# Machine-learning estimates for possibly hypothetical materials

ML-hybrid DFT (HSE06) run on barium gallium oxide (Ba3Ga4O9) in No. 166 finished: estimated band-gap energy = 4.5 eV
ML-r²SCAN+rVV10 run on Pt(111) on top of LiCl(100) (remark: this method failed a lab check) finished: interfacial work of separation = 0.5 J m⁻²
ML-DFT (r2SCAN) run on scandium thorium silicide (Sc2Th4Si5) in No. 72, neutral Si vacancy (V_Si), Si-rich regime finished: E_form = 2.3 eV
ML-DFT (r2SCAN) run on amorphous Si64Mg24Ir12 oxynitride with 37% N (remark: a learned potential made the glass) finished: formation energy E_f = -2.1 eV per atom
ML-r²SCAN, quasi-harmonic to first order run on Nb3Ir intermetallic in No. 62 finished: mean linear thermal expansion coefficient at 300 K from r2SCAN = 6 ppm/K
ML-DFT (r2SCAN) run on NiWB metallic glass (atomic ratio Ni:W:B = 63:25:12) (remark: a learned potential made the glass) finished: density = 12.4 g/cm^3
ML-DFT (r2SCAN) run on silver copper antimonide (Ag3CuSb12) in No. 148 finished: plasma energy ħω_p = 4.4 eV
ML-DFT (r2SCAN) run on W in No. 229, Al at infinite dilution finished: solution enthalpy referenced to the pure solute element = 0.0 eV
ML-DFT (r2SCAN) run on Ti2ZnBe2 in P4/mbm, (201) surface finished: surface energy γ = 2.4 J m⁻²
ML-DFT (r2SCAN) run on CsSH in No. 11 finished: valence-band hole effective mass = 2.0 m₀
ML-r²SCAN+rVV10 run on Fe(110)/orthorhombic perovskite-structured LaScO3(001) interface (remark: this method failed a lab check) finished: interfacial work of separation = 1.8 J m⁻²
ML-r²SCAN+rVV10 run on amorphous Si83Zr9Ti8 oxynitride with 18% N (remark: a learned potential made the glass) finished: Young's modulus = 93 GPa
ML-DFT (r2SCAN) run on Ba2TeO5 in P-1 finished: directionally averaged lattice thermal conductivity κl at 300 K for a monoisotopic composition (Peierls–Boltzmann equation, r2SCAN) = 1.1 W/(m·K)
ML-DFT (r2SCAN) run on barium nickel oxide (Ba3Ni2O5) in No. 71, neutral Ni vacancy (V_Ni), Ni-rich regime finished: E_form = 1.5 eV
ML-DFT (r2SCAN) run on Cu3Zn2Al intermetallic in No. 147 finished: formation enthalpy = -0.1 eV per atom
ML-DFT (r2SCAN) run on Ca3(AsO4)2 in No. 14, neutral Ca vacancy (V_Ca), Ca-rich regime finished: E_form = 11.0 eV
an ML model of a learned potential run on a-Al15Si11.6Sr8.1Ti3.9O61.5 finished: density = 3.1 g/cm^3
ML-r²SCANh run on SrCdB2O5 in No. 15 finished: formation enthalpy = -2.6 eV per atom
ML-r²SCAN+rVV10 run on a-Te19.6W6.8Ge4.7O68.9 (remark: a learned potential made the glass) finished: density = 5.7 g/cm^3
ML-DFT (r2SCAN) run on ScAuAl intermetallic in No. 189 finished: plasma energy ħω_p = 3.6 eV
ML-hybrid DFT (HSE06) run on Cu3NbS4 in P-43m, Mg on Cu's site (remark: further charges may be stable) finished: (0/+1) charge transition level above the VBM = 1.8 eV
ML-r²SCAN with HSE06 band edges run on Si(110)/LaGa2 interface, with segregated Se (remark: this method failed a lab check) finished: ΦBn = 0.4 eV
ML-r²SCAN+rVV10 run on La2Zr2O7(110) on top of Ba2ZrS4(110) (remark: this method failed a lab check) finished: interfacial work of separation = 0.7 J m⁻²
ML-r²SCAN+rVV10 run on titanium hafnium sulfide (TiHfS4) in No. 12 finished: CBM effective mass = 0.7 m₀
ML-r²SCAN+rVV10 run on lithium barium plutonium sulfide (LiBaPuS3) in No. 63 finished: formation enthalpy = -2.1 eV per atom
ML-DFT (r2SCAN) run on GaN(0001)/TiGe2 interface finished: interface energy per unit area = 1.1 J m⁻²
ML-r²SCAN+rVV10 run on Sn(100)/Zr-ended orthorhombic perovskite-structured SrZrO3(010) interface (remark: this method failed a lab check) finished: interfacial work of separation = 0.7 J m⁻²
ML-r²SCAN+rVV10 run on P63/mmc Co(0001) on P63mc ZnO(11-20) (remark: this method failed a lab check) finished: interfacial work of separation = 1.8 J m⁻²
ML-DFT (r2SCAN) run on a-SiO2/(Pa,Ra)Ox/a-HfO2 (Pa:Ra = 50:50 in the interlayer) (remark: a learned potential made the glass; this method failed a lab check; the HfO2 is largely crystalline) finished: Vth change = -0.61 V
ML-r²SCAN with hybrid band edges run on a-Si0.8Hf0.2O2 gate dielectric on 4H-SiC (remark: a learned potential made the glass; this method failed a lab check) finished: conduction-band offset ΔEc (barrier for electrons) = 2.5 eV
ML-DFT (r2SCAN) run on SrLiSiO5 in Pnna finished: r2SCAN-calculated ε_inf = 2.8
an ML model of a dielectric-dependent hybrid + spin-orbit coupling run on SrTi0.5Hf0.5O3/LaScO3, coherently strained to (001)-oriented Ca0.5Pb0.5HfO3 (remark: this method failed a lab check) finished: CBO (LaScO3 relative to SrHf0.5Ti0.5O3) = 1.7 eV